Estimated by a model fitted to DFT

The Bi-on-Si substitution paired with Cl at an interstitial site at nearest-neighbour distance in silicon was studied in estimated HSE06, where its binding energy for all-neutral constituents equals 0.58 eV. Within surrogate HSE06, substitutional silicon on the calcium sublattice paired with yttrium substituting for calcium in α-CaF2 is found to have a pair binding energy (Si_Ca(-2) + Y_Ca(+1) → Si_Ca–Y_Ca(-1)) of 1.35 eV. Within ML-HSE06, a single Ge atom replacing Si and one Ag atom in place of a host Si atom on neighbouring sites in 3C-SiC (remark: shallow levels aren't counted) is found to have a CBM-referenced depth of ε(0/-1) of 1.37 eV. Within ML-estimated HSE06, the nearest-neighbour pair of a single Zr atom replacing Si and a single Ba atom replacing Si in alpha-quartz SiO2 [P3221] is found to have a fixed-charge binding energy (q = -1) of 0.63 eV. Within ML-predicted HSE06, substitutional As on the O sublattice next to W at a Ga site in β-Ga2O3 (remark: shallow levels aren't counted) is found to have a transition level above valence band (+8/+6) of 0.45 eV. Within surrogate HSE06, the V_Zn-Fe_i complex in zinc-blende ZnSe (remark: shallow levels aren't counted) is found to have a transition level above valence band (+2/+1) of 0.12 eV. The -1 state of I_i in InP (zinc-blende) was studied in surrogate HSE06, where its energy barrier for diffusion (excluding formation) equals 0.94 eV. A complex of interstitial Li and the B-on-Zr substitution at nearest-neighbour separation in zircon-type ZrSiO4 was studied in ML-estimated HSE06, where its binding energy (positive if they attract) (B_Zr(0) + Li_i(+1) → B_Zr–Li_i(+1)) equals 1.16 eV. Within surrogate HSE06, a nearest-neighbor pair of interstitial Li and interstitial F in germanium is found to have a binding energy (positive if they attract) (F_i(-1) + Li_i(+1) → F_i–Li_i(0)) of 0.55 eV. Au occupying one C site with the Mg_C substitutional defect as its nearest neighbour in cubic diamond (C) was studied in ML-estimated HSE06, where its binding energy (Fermi level at the valence band's top) equals 5.49 eV. As on Ge's site next to Se on O's site in rutile GeO2 was studied in ML-predicted HSE06 (remark: shallow levels aren't counted), where its transition level above valence band (+1/-1) equals 3.46 eV. Tellurium at an arsenic site beside germanium at an indium site in In0.5Ga0.5As, with In and Ga in alternate (001) planes (the real alloy is mostly random) was studied in ML-predicted HSE06, where its complex binding energy for total charge +2 equals -0.44 eV. Within ML-HSE06, Sc substituting for Hf next to a single K interstitial in monoclinic HfO2 [P21/c] is found to have a neutral complex dissociation energy of 5.56 eV. Within estimated HSE06, a nearest-neighbor pair of scandium in place of one zirconium atom and nitrogen on the oxygen site in HfZrO4 [Pc] (an ordered alloy) (remark: shallow levels aren't counted) is found to have a (+3/+2) level measured from the valence band maximum of 1.52 eV. Within ML-predicted r2SCAN, the Ca_Ta–V_Ta complex in TaN (WC-type) is found to have a migration barrier of 3.7 eV. Within ML-predicted HSE06, C on N's site next to interstitial O in wurtzite GaN is found to have a binding energy (positive if they attract) (C_N(+3) + O_i(+1) → C_N–O_i(+4)) of 2.76 eV.